Machine-learning estimates, not calculations

Tb(101̄0) [P6₃/mmc]/PtSi(101) [Pnma] stack | ML-predicted r²SCAN+rVV10 | separation work 3.61 J/m^2
Im-3m Mo(100) on P21/c Co2Al9(001) | ML-predicted r²SCAN+rVV10 | separation work 4.76 J/m^2
Pm-3m MgAu(111) on P42/mnm IrO2(100) | ML-predicted r²SCAN+rVV10 | separation work 2.69 J/m^2
Ag₂F(011̄1) [P3̄m1]/TiN(100) [Fm3̄m] stack | ML-predicted r²SCAN+rVV10 | separation work 1.95 J/m^2
P63/mmc Mg(0001) on C2/m As2Te3(001) | ML-predicted r²SCAN+rVV10 (remark: this method failed a lab check: work of separation) | separation work 0.91 J/m^2
Fe₂B(101) [I4/mcm]/BaNb₇O₉(001) [P4/mmm] stack | ML-predicted r²SCAN+rVV10 | separation work 1.79 J/m^2
FeRh(110) [Pm3̄m]/Sr₃SiO(100) [Pnma] stack | ML-predicted r²SCAN+rVV10 (remark: this method failed a lab check: work of separation) | separation work 1.53 J/m^2
Ag₃Sn(001) [Pmmn]/NaHF₂(112̄0) [R3̄m] stack | ML-predicted r²SCAN+rVV10 (remark: this method failed a lab check: work of separation) | separation work 0.31 J/m^2
Co₂Si(001) [Pnma]/PrMg(100) [Pm3̄m] stack | ML-predicted r²SCAN+rVV10 | separation work 3.12 J/m^2
CoGe(100) [C2/m]/CdSe(110) [F4̄3m] stack | ML-predicted r²SCAN+rVV10 (remark: this method failed a lab check: work of separation) | separation work 1.01 J/m^2
TiAl₃(112) [I4/mmm]/Nb₃Te(110) [Pm3̄n] stack | ML-predicted r²SCAN+rVV10 | separation work 4.2 J/m^2
TiAl₃(001) [I4/mmm]/SrO(100) [Fm3̄m] stack | ML-predicted r²SCAN+rVV10 (remark: this method failed a lab check: work of separation) | separation work 1.5 J/m^2
Nb₂Se(100) [C2/m]/RbCl(100) [Fm3̄m] stack | ML-predicted r²SCAN+rVV10 (remark: this method failed a lab check: work of separation) | separation work 0.39 J/m^2
P4/nmm CaHI(001) on P42/mnm MgSb2O6(001) | ML-predicted r²SCAN+rVV10 | separation work 0.35 J/m^2
Y₂C(0001) [R3̄m]/SrTl(111) [Pm3̄m] stack | ML-predicted r²SCAN+rVV10 | separation work 1.64 J/m^2
YCu₅(112̄1) [P6/mmm]/IrO₂(100) [P4₂/mnm] stack | ML-predicted r²SCAN+rVV10 | separation work 3.52 J/m^2
Pd₇Se₄(010) [P2₁2₁2]/Nb₂Se(001) [C2/m] stack | ML-predicted r²SCAN+rVV10 | separation work 1.65 J/m^2
TaGe₂(101̄0) [P6₂22]/RuSi(110) [P2₁3] stack | ML-predicted r²SCAN+rVV10 (remark: this method failed a lab check: work of separation) | separation work 3.47 J/m^2
I4/mmm WSi2(101) on I4/mcm Zr2Si(101) | ML-predicted r²SCAN+rVV10 | separation work 3.76 J/m^2
MnIr(101) [P4/mmm]/LaRh₂(110) [Fd3̄m] stack | ML-predicted r²SCAN+rVV10 | separation work 3.54 J/m^2
P212121 BaGeO3(001) on I41/amd CaCrO4(101) | ML-predicted r²SCAN+rVV10 | separation work 0.9 J/m^2
P63/mmc Tm(10-10) on P-3m1 Rb2PtC2(10-10) | ML-predicted r²SCAN+rVV10 (remark: this method failed a lab check: work of separation) | separation work 0.77 J/m^2
P213 RuSi(110) on Im-3 IrSb3(110) | ML-predicted r²SCAN+rVV10 | separation work 2.34 J/m^2
W(100) [Im3̄m]/SnF₄(001) [I4/mmm] stack | ML-predicted r²SCAN+rVV10 (remark: this method failed a lab check: work of separation) | separation work 2.26 J/m^2
Pm-3m YAg(110) on F-43m CuCl(100) | ML-predicted r²SCAN+rVV10 (remark: this method failed a lab check: work of separation) | separation work 2.06 J/m^2
Cu(110) [Fm3̄m]/BaTiO₃(110) [P4mm] stack | ML-predicted r²SCAN+rVV10 (remark: this method failed a lab check: work of separation) | separation work 1.08 J/m^2
InGaN₂(010) [Pmc2₁] [wurtzite (10-10)]/SnO(001) [P4/nmm] stack | ML-predicted r²SCAN+rVV10 | separation work 0.98 J/m^2
TiO₂(100) [P4₂/mnm]/K₂O(111) [Fm3̄m] stack | ML-predicted r²SCAN+rVV10 | separation work 0.5 J/m^2
ErMg(110) [Pm3̄m]/Cu(111) [Fm3̄m] stack | ML-predicted r²SCAN+rVV10 | separation work 2.88 J/m^2
V₅Si₃(101) [I4/mcm]/ThIr₅(0001) [P6/mmm] stack | ML-predicted r²SCAN+rVV10 | separation work 6.01 J/m^2
Cu₂CdSiTe₄(103) [I4̄2m]/LiO(0001) [P6₃/mmc] stack | ML-predicted r²SCAN+rVV10 | separation work 0.52 J/m^2
HfC(100) [Fm3̄m]/SiC₂N₄(100) [Pn3̄m] stack | ML-predicted r²SCAN+rVV10 (remark: this method failed a lab check: work of separation) | separation work 1.19 J/m^2